Approximate values from a learned model for known or invented materials (not simulated directly)

We ran ML-r2SCAN on Ca2Si3SbRh4 (space group P4mm) and found that its interband ε2 (5 eV) is 6.56.
When Cs2Ba3Au18 (space group P6/mmm) is calculated with ML-r2SCAN+rVV10, the states at Fermi level is 0.299 per eV per atom.
We ran ML-r2SCAN+rVV10 on K9Y4Ga6Ag3Sb2Te24 (space group Cm) and found that its volume is 33.1 Å³ per atom.